Surrogate-model predictions

At the surrogate r2SCAN+rVV10 level, Nb(110) with a W$_5$Si$_3$(100) overlayer shows a work of separation of 3.55 J/m^2.